Task: estimate the ML-r2SCAN+rVV10 result for In2(CN2)3 (R-3c, rhombohedral).
Answer: energy separation between the two lowest conduction bands 0.76 eV

Q: What does ML-r2SCAN give for CsNaSeF6 (P312, trigonal)?
A: The energy separation between the two lowest conduction bands is 0.43 eV.

Task: estimate the ML-r2SCAN result for ErAcO2Se (I4mm, tetragonal).
Answer: energy separation between the two lowest conduction bands 0.79 eV

Q: What does ML-r2SCAN give for Ba2ZnSnO5 (Cmc21, orthorhombic)?
A: The energy separation between the two lowest conduction bands is 1.13 eV.

Task: estimate the ML-r2SCAN result for SrZr(AsO4)2 (I-4m2, tetragonal).
Answer: energy separation between the two lowest conduction bands 0.75 eV

Task: estimate the ML-r2SCAN+rVV10 result for C10H8F3BaNa4O (P-1, triclinic).
Answer: energy separation between the two lowest conduction bands 0.23 eV

Task: estimate the ML-r2SCAN+rVV10 result for SbAsS4 (P21/m, monoclinic).
Answer: energy separation between the two lowest conduction bands 0.21 eV

Task: estimate the ML-r2SCAN result for DyMoO4Br (P-1, triclinic).
Answer: energy separation between the two lowest conduction bands 0.26 eV

Q: What does ML-r2SCAN give for NaCsIrH6 (F-43m, cubic)?
A: The energy separation between the two lowest conduction bands is 2.97 eV.

Q: What does ML-r2SCAN+rVV10 give for C13H10Br2N2BiS (P-1)?
A: The energy separation between the two lowest conduction bands is 0.14 eV.

Q: What does ML-r2SCAN+rVV10 give for RbTh2P3 (P-3m1, trigonal)?
A: The energy separation between the two lowest conduction bands is 0.75 eV.

Q: What does ML-r2SCAN+rVV10 give for Cs2TlI3 (Immm, orthorhombic)?
A: The energy separation between the two lowest conduction bands is 0.48 eV.

Task: estimate the ML-r2SCAN+rVV10 result for BiIn3Te3Se3 (Pm, monoclinic).
Answer: energy separation between the two lowest conduction bands 0.22 eV

Task: estimate the ML-r2SCAN+rVV10 result for Na2Y2ScIn3Br12 (R3).
Answer: energy separation between the two lowest conduction bands 0.02 eV

Q: What does ML-r2SCAN give for NaCaAlH6 (F-43m, cubic)?
A: The energy separation between the two lowest conduction bands is 2.25 eV.

Q: What does ML-r2SCAN+rVV10 give for MgGaP12ON21 (P21/m, monoclinic)?
A: The energy separation between the two lowest conduction bands is 0.11 eV.